Estimated by a model fitted to DFT

We ran estimated HSE06 hybrid DFT on an oxygen monovacancy paired with manganese in an interstitial position in monoclinic HfO2 (P2_1/c, #14) and found that its binding energy Eb ((V_O–Mn_i)⁺⁴ from V_O⁺² + Mn_i⁺², energy released on pairing) is -0.34 eV.